Estimates, from a fitted model

Columns: ML-estimated enthalpy of formation from the elements [eV atom⁻¹]; ML-estimated average volume per atom [Å³]
SbH4FO4 (I41/a): -1.32 9.7
FeIO (Pmmn): -1.05 21
KTm2I6Cl: -1.73 41
TiHf2: -0.03 21
Ba0.71Zn0.29O: -2.63 18.1
CeAlSi4: -0.38 18.8
Te2SiH4O10: -1.45 10.4
La3As2H3O8: -2.41 13.5
La11Cu3C18: -0.35 16.9
CeIn2: -0.57 28
PPd5Ru: -0.28 14.4
LaCo2Ge: -0.47 17.8
Ta5Sn3: -0.16 19.2
HfAl1.3Zn1.7: -0.44 16.6
hafnium(IV) bromide: -1.58 33
Li3Bi0.2As0.8 (Fm-3m): -0.74 15.9